According to ML-DFT-r2SCAN, Ta2Nb3W [Cmmm, orthorhombic] has a plasma energy of 7.25 eV.
At the ML-DFT-r2SCAN level, Tm6Pd2Al [Immm, orthorhombic] shows a plasma energy of 1.69 eV.